ML-HSE06 gives orthorhombic RuSnSi2As5 (Pbca) an estimated E_gap of 0.35 eV. ML-HSE06 gives CaY2Ag (Imma) an estimated E_gap of 0.00 eV. ML-HSE06 predicts that Ba2Mg3Cd3Hg2S10 (Pnna) has an estimated E_gap of 2.62 eV. ML-HSE06 predicts that orthorhombic LiZrCoGe (Aem2) has an estimated E_gap of 1.07 eV. ML-HSE06 gives orthorhombic Cs2NiSe2 (Cmc21) an estimated E_gap of 2.17 eV. ML-GW (G₀W₀@r2SCAN) predicts that tetragonal SrAgSeF (P4/nmm) has an estimated E_gap of 2.43 eV. ML-G0W0 with spin-orbit coupling gives monoclinic LiTaTiO5 (P21/c) an estimated E_gap of 5.14 eV. ML-HSE06 predicts that trigonal InGaTeS (P3m1) has an estimated E_gap of 1.08 eV. ML-HSE06 gives orthorhombic Ti2Ni3P3 (Pnma) an estimated E_gap of 0.00 eV. ML-HSE06 predicts that V4NiTe5 (P21212) has an estimated E_gap of 0.18 eV. ML-HSE06 gives hexagonal Ba3Ta3Nb3FeSe15 (P63mc) an estimated E_gap of 0.64 eV. ML-HSE06 predicts that tetragonal ScKr2F7 (P4mm) has an estimated E_gap of 4.48 eV. ML-HSE06 gives monoclinic Pb15Zr16NpO48 (Cm) an estimated E_gap of 2.48 eV. ML-HSE06 predicts that rhombohedral RbTe2O6 (R-3m) has an estimated E_gap of 0.25 eV. ML-HSE06 gives tetragonal Mg6Mn2Bi3WC3 (P4/mmm) an estimated E_gap of 0.00 eV. ML-HSE06 predicts that triclinic C19H31ClN2O (P1) has an estimated E_gap of 5.36 eV. ML-HSE06 predicts that tetragonal SbGa2Se4 (P4/nnc) has an estimated E_gap of 2.54 eV. ML-HSE06 predicts that TlBC4As4 (I41/a) has an estimated E_gap of 1.83 eV. ML-HSE06+D3 predicts that monoclinic Ti28H2O10N28S4 (C2/m) has an estimated E_gap of 0.06 eV. ML-GW (G₀W₀@r2SCAN) gives monoclinic Na3NdAs2S8 (C2/c) (remark: 4f levels left out) an estimated E_gap of 3.54 eV. ML-HSE06 predicts that tetragonal Na2MgSnTe4 (I-42m) has an estimated E_gap of 1.29 eV. ML-HSE06 gives orthorhombic Y7Ni2Se2 (Imm2) an estimated E_gap of 0.00 eV. ML-GW (G₀W₀@r2SCAN) predicts that monoclinic CaMg7Cr8O32 (P21) has an estimated E_gap of 5.00 eV. ML-HSE06 gives hexagonal KYbO2 (P63/mmc) an estimated E_gap of 4.61 eV.